Compound; Symmetry; Case; Theory; Remark; Result
TmPt4Al; F-43m, No. 216; -; ML-r²SCAN; -; shear modulus 61 GPa
Ti5O9; P-1, No. 2; -; ML-HSE06; -; estimated band gap 1.2 eV
Ru (10-11) contact to single-layer BiOCl; -; -; ML-r2SCAN+rVV10; -; unrelaxed work of separation 0.6 J/m²
Mg2NI; Pnma, No. 62; -; ML-r²SCAN; -; mean electron effective mass 0.25 electron masses
YIn3Se6; P21/m; Se vacancy; ML-HSE06; further charges may be stable; transition level above valence band (+1/0) 1.0 eV
MgGeP2 (magnesium germanium phosphide); I-42d, No. 122; magnesium vacancy migration, ion charge: 2, path: the easiest; ML-HSE06 on a learned potential's paths; -; migration barrier 0.6 eV
non-crystalline Ag0.1Si0.09As0.22Te0.59; -; -; ML-r2SCAN+rVV10; a learned potential made the glass; Young's modulus 25 GPa
C12H10BiBr3N2; P-1, No. 2; interstitial nitrogen (N_i); ML-r2SCAN with HSE06 band edges; further charges may be stable; transition level above valence band (+1/0) 0.9 eV
KH2VO4; Fdd2, No. 43; -; ML-r²SCAN; without LO-TO splitting; highest zone-center phonon frequency 2917 cm⁻¹
Sr2MgH4F2; C2/m, No. 12; -; ML-r2SCAN and HSE06; -; electronic permittivity 3.2
monoclinic TaTe2 (20-1)/P2MoS8 (010) [Cmm2]; -; -; ML-r2SCAN+rVV10 with HSE06 band edges; this method failed a lab check; electron barrier 0.8 eV
amorphous Al59Y18Si17Sc6 oxide; -; -; ML-r²SCAN; a learned potential made the glass; formation energy -3.3 eV/atom
CdSe/InAs on CdTe(110); -; -; ML-HSE06 + SOC; this method failed a lab check; hole barrier from the first layer into the second -0.8 eV
Ba4Ge3O10(0 1 0) slab; P2/c, No. 13; -; an ML model of the study of adsorption in HSE06+D4 (starting from r2SCAN's structures); -; adsorption energy of H by HSE06+D4 0.8 eV
CdS (cadmium sulfide); P63mc, No. 186; bromine-for-sulfur substitution (Br_S); ML-HSE06; further charges may be stable; transition level above valence band (+1/0) 2.2 eV
Sn7IrO7; P6/mmm, No. 191; -; ML-r2SCAN+rVV10; -; plasma frequency 2.5 eV
Ni4B3 contact to InP (100); -; -; ML-r²SCAN; -; interface energy 1.1 J/m²
VPO5; P-1; (001) surface; ML-r²SCAN; -; surface energy 0.4 J/m²
junction between Cd0.75Zn0.25Se and InAs0.25P0.4375Sb0.3125 grown on GaSb(110); -; -; ML-HSE06 + SOC; this method failed a lab check; electron barrier from the first layer into the second 0.0 eV
Cs5SnP3; C2/m, No. 12; selenium-for-phosphorus substitution (Se_P); ML-DD-RSH-CAM; further charges may be stable; transition level above valence band (0/-1) 1.5 eV
tetragonal AlInP2 (112) [zincblende (110)] deposited on cubic MgTe2 (110); -; -; ML-r2SCAN+rVV10 with HSE06 band edges; -; valence offset (film less substrate) -0.2 eV
HfGe2 contact to O-terminated diamond (110); -; -; ML-r²SCAN; -; interface energy -3.2 J/m²
Hg3ZnS4; P-43m, No. 215; silicon interstitial (Si_i); ML-r2SCAN+rVV10 with HSE06 band edges; further charges may be stable; transition level above valence band (+1/0) 1.1 eV
non-crystalline Hf0.83Pb0.09Sr0.08O1.83; -; -; ML-r2SCAN+rVV10; a learned potential made the glass; formation energy -3.6 eV/atom
BaRhTe; I41md; -; ML-HSE06; -; estimated band gap 0.0 eV
Nb4TlNi3O8; P63cm, No. 185; -; ML-r²SCAN; -; shear modulus 68 GPa
SrNiPt(0001) slab; P63/mmc, No. 194; -; ML-r²SCAN; -; work function 2.0 eV
junction between GaSb0.5625As0.4375 and Ge grown on Ge(110); -; -; ML-HSE06 + SOC; this method failed a lab check; electron barrier from the first layer into the second 0.0 eV
HgSn3Ge4Te8; R3m, No. 160; -; ML-r2SCAN+rVV10; without LO-TO splitting; highest zone-center phonon frequency 160 cm⁻¹
hexagonal TiB2 (10-12) on a cubic Si (100) substrate, coincidence cell 4; -; -; ML-r2SCAN+rVV10; this method failed a lab check; work of separation 3.4 J/m²
In0.0625Al0.4375Ga0.5N/In0.125Ga0.875N on ZnO(0001); -; -; ML-HSE06 + SOC; this method failed a lab check; electron barrier from the first layer into the second -0.6 eV
La5Si3 on ZnO(0001); -; -; ML-r2SCAN with HSE06 band edges; this method failed a lab check; electron barrier -0.5 eV